# Neural-network predictions for known or invented materials

| crystal | space group | method | remark | highest-frequency Γ mode without LO–TO splitting [cm-1] |
|---|---|---|---|---|
| silver indium lead sulfide (Ag2In2PbS6) | Cc | ML-r2SCAN meta-GGA | without LO-TO splitting | 326 |
| lithium silver cobalt oxide (LiAgCo2O4) | P63/mmc | ML-r2SCAN+U | without LO-TO splitting | 698 |
| Cs1 F2 I1 O2 | Pca21 | ML-r2SCAN meta-GGA | without LO-TO splitting | 865 |
| As1 Sb1 Sr2 Zn1 | R3c | ML-r2SCAN+rVV10 | without LO-TO splitting | 225 |
| CuInHfSe3 | P21/m | ML-r2SCAN meta-GGA | without LO-TO splitting | 216 |
| strontium aluminum fluoride (SrAl2F8) | P2/c | ML-r2SCAN+rVV10 | without LO-TO splitting | 748 |
| As7 Se12 Tl1 | R-3m | ML-r2SCAN+rVV10 | without LO-TO splitting | 249 |
| zinc beryllium telluride (ZnBe5Te6) | P3m1 | ML-r2SCAN meta-GGA | without LO-TO splitting | 534 |